- Sr2SiO4 (P2_1/m): ML-r2SCAN shifted to the HSE06 gap long-wavelength Δn 0.0205
- Wadsley–Roth VNb9O25: ML-r2SCAN+rVV10 shifted to the HSE06 gap long-wavelength Δn 0.050
- LiGaP2Se6 (P-31c): ML-r2SCAN+rVV10 shifted to the HSE06 gap long-wavelength Δn 0.41
- TeI3 (C2/m): ML-r2SCAN+rVV10 shifted to the HSE06 gap long-wavelength Δn 0.69
- Sn2Mn2Ti2Ca3O14 (P1): ML-r2SCAN+U shifted to the HSE06 gap long-wavelength Δn 0.120
- Cs3KZn2H8 (P-3m1): ML-r2SCAN shifted to the HSE06 gap long-wavelength Δn 0.0083
- GeTaO4 (P2_12_12_1): ML-r2SCAN shifted to the HSE06 gap long-wavelength Δn 0.061
- C8H16SrO12 (P-1): ML-r2SCAN+U+rVV10 shifted to the HSE06 gap long-wavelength Δn 0.150
- Ba2SeF2 (I4/mmm): ML-r2SCAN+rVV10 shifted to the HSE06 gap long-wavelength Δn 0.066
- Sc2BaS4 (P1): ML-r2SCAN+rVV10 shifted to the HSE06 gap long-wavelength Δn 0.085
- RhNaRb2Cl6 (P-3m1): ML-r2SCAN+rVV10 shifted to the HSE06 gap long-wavelength Δn 0.0109
- ZnPdSe6 (P-1): ML-r2SCAN+rVV10 shifted to the HSE06 gap long-wavelength Δn 0.74
- Co2K3H9 (P6_3/mmc): ML-r2SCAN shifted to the HSE06 gap long-wavelength Δn 0.175
- Ba3Ge6O12N2 (P-3): ML-r2SCAN shifted to the HSE06 gap long-wavelength Δn 0.0241
- KSb2 (C2/m): ML-r2SCAN+rVV10 shifted to the HSE06 gap long-wavelength Δn 1.10
- Ta2Mg3Li2SeS6 (P1): ML-r2SCAN shifted to the HSE06 gap long-wavelength Δn 0.47
- Cr2VTeF13 (C2/m): ML-r2SCAN+U shifted to the HSE06 gap long-wavelength Δn 0.056
- Co2Ba2O5 (P2/c): ML-r2SCAN+U shifted to the HSE06 gap long-wavelength Δn 0.132
- C2H9N4O4As (Cc): ML-r2SCAN+rVV10 shifted to the HSE06 gap long-wavelength Δn 0.110
- Sr4Bi2Te6Se5 (P21/c): ML-r2SCAN shifted to the HSE06 gap + SOC long-wavelength Δn 1.34
- Si10H16BrCuN4S2 (C2/c): ML-r2SCAN+rVV10 shifted to the HSE06 gap long-wavelength Δn 0.099
- RaBiIO6 (P312): ML-r2SCAN shifted to the HSE06 gap long-wavelength Δn 0.089
- W3K2As4O20 (C2/c): ML-r2SCAN shifted to the HSE06 gap long-wavelength Δn 0.051
- MgCaNa2Sb2 (P-4m2): ML-r2SCAN+rVV10 shifted to the HSE06 gap long-wavelength Δn 0.030
- ordered BaScAgTe2.25S0.75 (Cmcm): ML-r2SCAN+rVV10 shifted to the HSE06 gap long-wavelength Δn 0.107
- W2YKO8 (I-4): ML-r2SCAN shifted to the HSE06 gap long-wavelength Δn 0.044
- VRb3OSe3 (Pnma): ML-r2SCAN+rVV10 shifted to the HSE06 gap long-wavelength Δn 0.178
- WSeF4 (P-1): ML-r2SCAN+U+rVV10 shifted to the HSE06 gap long-wavelength Δn 0.43
- C4H10F2N6O4Zn (P2_1/c): ML-r2SCAN+rVV10 shifted to the HSE06 gap long-wavelength Δn 0.204
- C6H16I4N2Pb (P2_1/c): ML-r2SCAN+rVV10 shifted to the HSE06 gap long-wavelength Δn 0.075
- ordered Cd2Te0.5Se0.5As2 (C2/c): ML-r2SCAN+rVV10 shifted to the HSE06 gap long-wavelength Δn 0.137
- CaAs2S4 (Cc): ML-r2SCAN+rVV10 shifted to the HSE06 gap long-wavelength Δn 0.223